Output of a DFT surrogate for possibly hypothetical materials

orthorhombic SrPd3Ga2 intermetallic (space group Cmcm, orthorhombic) | ML-r²SCAN | spectral width of the hyperbolic regime 0.00 eV
tetragonal dysprosium copper arsenide DyCuAs2 (space group P4/nmm, tetragonal) | ML-r²SCAN | spectral width of the hyperbolic regime 0.93 eV
tetragonal zirconium rhodium carbide ZrRh4C4 (space group P42/n, tetragonal) | ML-r²SCAN | spectral width of the hyperbolic regime 0.00 eV
tetragonal Al2 Ir2 Mn2 Ta1 Zr1 (space group P-4m2, tetragonal) | ML-r²SCAN | spectral width of the hyperbolic regime 0.00 eV